Throughout this document, values are a machine-learned model's estimates of what the named functional would produce, not calculations or measurements. Some random noise has been added.

The estimated r2SCAN prediction for the work of separation of an interface holding 4.2e14 atoms/cm² of S between Al(001) and Ti-ended TiB2(0001) (aluminium diboride structure) (remark: not checked against measurements) is 1.4 J/m².
Applied to the Co_Ge substitutional defect immediately neighbouring Li occupying one Ge site in Ge, estimated HSE06 gives the neutral complex binding energy as 0.70 eV.
Our estimated HSE06 estimate of the neutral-pair binding energy (positive when the pair is more stable than its separate neutral parts) for B at an interstitial site paired with one Ag atom in an interstitial position at nearest-neighbour distance in fluorite CeO2 is about 0.6 eV.
For the Al-on-Ge substitution at the interface of VSi2 on Ge(111) (remark: an idealized interface), the bulk-to-interface transfer energy (dopant energy at the best interface site minus that in the semiconductor) expected from estimated r2SCAN is about -0.6 eV.
